Output of a DFT surrogate (not first-principles results)

Formula & Method & Remark & Estimated Tauc gap [eV] \\
\hline
a-Ti$_{0.89}$Zr$_{0.08}$Nb$_{0.03}$O$_x$ & ML-r2SCAN with HSE06's shift & a learned potential made the glass; this method failed a lab check & 4.01 \\
amorphous gallium magnesium oxynitride (Ga$_{0.77}$Mg$_{0.23}$O$_{0.99}$N$_{0.263}$) & ML-r2SCAN with HSE06's shift & a learned potential made the glass; this method failed a lab check & 3.04 \\
a-Zr$_{0.4}$Y$_{0.31}$Si$_{0.29}$O$_x$ & ML-r2SCAN with HSE06's shift & a learned potential made the glass; this method failed a lab check & 5.48 \\
a-HfSiZrO$_x$ (Hf:Si:Zr = 43:30:27) & ML-r2SCAN with HSE06's shift & a learned potential made the glass; this method failed a lab check & 5.51 \\
a-Zr$_{0.57}$Hf$_{0.22}$Al$_{0.21}$O$_x$ & ML-r2SCAN with HSE06's shift & a learned potential made the glass; this method failed a lab check & 5.25 \\
a-Ge$_{0.82}$Al$_{0.18}$O$_x$ & ML-r2SCAN with HSE06's shift & a learned potential made the glass; this method failed a lab check & 4.67 \\
a-Sr$_{0.77}$Sc$_{0.14}$Bi$_{0.09}$O$_x$ & ML-r2SCAN with HSE06's shift & a learned potential made the glass; this method failed a lab check & 3.42 \\
a-In$_{0.5}$Si$_{0.26}$W$_{0.24}$O$_x$ & ML-r2SCAN with HSE06's shift & a learned potential made the glass; this method failed a lab check & 4.05 \\
amorphous aluminum silicon boron oxynitride (Al$_{0.46}$Si$_{0.4}$B$_{0.14}$O$_{1.434}$N$_{0.177}$) & ML-r2SCAN with HSE06's shift & a learned potential made the glass; this method failed a lab check & 6.00 \\
a-Se$_{0.44}$Ge$_{0.39}$Sb$_{0.17}$ & ML-r2SCAN with HSE06's shift & a learned potential made the glass; this method failed a lab check & 0.66 \\
amorphous Ta80Al11Si9 oxide & ML-r2SCAN with HSE06's shift & a learned potential made the glass; this method failed a lab check & 4.78 \\
amorphous Al94W6 oxide & ML-r2SCAN with HSE06's shift & a learned potential made the glass; this method failed a lab check & 4.68 \\
amorphous Ge18Sb4P63Te15 & ML-r2SCAN with HSE06's shift & a learned potential made the glass; this method failed a lab check & 0.71 \\
a-Ta$_{0.71}$Si$_{0.24}$Te$_{0.05}$O$_x$ & ML-r2SCAN with HSE06's shift & a learned potential made the glass; this method failed a lab check & 4.74 \\
amorphous As61Si10Te25S4 & ML-r2SCAN with HSE06's shift & a learned potential made the glass; this method failed a lab check & 0.83 \\
amorphous Sn21La4S75 & ML-r2SCAN with HSE06's shift & a learned potential made the glass; this method failed a lab check & 1.60 \\
a-Hf$_{0.53}$Y$_{0.29}$Ta$_{0.18}$O$_x$ & ML-r2SCAN with HSE06's shift & a learned potential made the glass; this method failed a lab check & 5.09 \\
amorphous Zr66Ni34 oxide & ML-r2SCAN with HSE06's shift & a learned potential made the glass; this method failed a lab check & 4.70 \\
a-SiHfO$_x$ (Si:Hf = 91:9) & ML-r2SCAN with HSE06's shift & a learned potential made the glass; this method failed a lab check & 6.77 \\
a-Bi$_{0.59}$Ta$_{0.35}$Hf$_{0.06}$O$_x$ & ML-r2SCAN with HSE06's shift & a learned potential made the glass; this method failed a lab check & 3.78 \\
a-Li$_{0.52}$Sr$_{0.3}$Al$_{0.18}$O$_x$ & ML-r2SCAN with HSE06's shift & a learned potential made the glass; this method failed a lab check & 4.68 \\
amorphous Al44Te44Au12 oxide & ML-r2SCAN with HSE06's shift & a learned potential made the glass; this method failed a lab check & 3.72 \\
amorphous Ga47Hf36Sn17 oxide & ML-r2SCAN with HSE06's shift & a learned potential made the glass; this method failed a lab check & 3.93 \\
a-Si$_{0.57}$Al$_{0.22}$Hf$_{0.21}$O$_x$ & ML-r2SCAN with HSE06's shift & a learned potential made the glass; this method failed a lab check & 6.22 \\
amorphous Ti67Zr24Mg9 oxide & ML-r2SCAN with HSE06's shift & a learned potential made the glass; this method failed a lab check & 4.15 \\
amorphous Ge6S57Te37 & ML-r2SCAN with HSE06's shift & a learned potential made the glass; this method failed a lab check & 0.93 \\
a-Se$_{0.57}$Sb$_{0.23}$Ge$_{0.2}$ & ML-r2SCAN with HSE06's shift & a learned potential made the glass; this method failed a lab check & 1.23 \\
amorphous Zr60Y18Hf17Ti5 oxide & ML-r2SCAN with HSE06's shift & a learned potential made the glass; this method failed a lab check & 4.76 \\
a-Te$_{0.74}$Ga$_{0.2}$Sn$_{0.06}$ & ML-r2SCAN with HSE06's shift & a learned potential made the glass; this method failed a lab check & 0.55 \\
a-Ge$_{0.79}$Zr$_{0.15}$Sr$_{0.06}$O$_x$ & ML-r2SCAN with HSE06's shift & a learned potential made the glass; this method failed a lab check & 4.89 \\
a-Ga$_{0.36}$Se$_{0.35}$Ge$_{0.15}$Te$_{0.14}$ & ML-r2SCAN with HSE06's shift & a learned potential made the glass; this method failed a lab check & 1.11 \\
a-In$_{0.35}$Zn$_{0.23}$Ta$_{0.21}$Si$_{0.21}$O$_x$ & ML-r2SCAN with HSE06's shift & a learned potential made the glass; this method failed a lab check & 3.84 \\